Estimated by a model fitted to DFT

{"formula": "platinum digermanide (101) (Pnnm)/AuSn(10-11) (P63/mmc) interface", "xc": "estimated r2SCAN+rVV10", "W_sep [J m-2]": 1.64}
{"formula": "magnesium(10-10) (P63/mmc)/iron platinum (101) (P4/mmm) interface", "xc": "estimated r2SCAN+rVV10", "W_sep [J m-2]": 2.73}